Estimates, from a fitted model

# ML-estimated Debye temperature [K]; ML-estimated thermal conductivity λ [W m⁻¹ K⁻¹]; ML-estimated volume per atom V₀ [Å³]; ML-estimated melting temperature [K]; ML-estimated incompressibility [GPa]
SnNb4Ni (P4/mcc) 345 8.8 17.24 1800 184
W2GdSi 299 13.4 18.25 2200 153
La0.99Yb0.01ScPO0.85 350 10.1 19.44 2100 95
Ti2Yb 230 7.9 22.1 1400 64
Al3Sr4O10 503 3.03 12.66 1800 139
Fe2MgBa3O9 (#194) 382 2.06 13.57 1600 99
Ca3Ge3B2O12 566 3.68 11.41 1700 127
Bi2Cu2GdSe2O4 232 1.34 16.84 1300 65
Nb0.28Ru1.72 (#123) 487 46.3 14.14 2300 288
Zn4As4Ge 305 2.56 20.7 1200 67
Ce0.25La0.75B6.2 727 61 10.23 2900 174
Li0.88Nb3O0.68P3.32 385 7.1 15.56 1900 139
SnZn3 218 72 18.28 520 64
Co2GdB2N (#139) 497 19.2 10.79 1900 194
LiGeB3O7 (#33) 627 4.55 9.92 1200 78
P3S4 216 2.80 23.7 580 12.3
RbNdGa4Se8 203 0.65 26.9 1200 32.0
FeSmTe 230 1.88 23.1 1600 67
Cu2.93Ag0.07SbSe4 236 2.33 22.7 880 62
K3CsSn3Se8 143 0.60 32.7 880 15.1
Ni2CdAs2 248 21.4 15.86 1100 97
Zr0.5Ti0.5N0.935 674 54 10.97 3100 249
Cd0.25Ca0.75O 530 7.1 13.59 2400 121
TaAs0.85P0.15 390 8.0 17.03 2300 195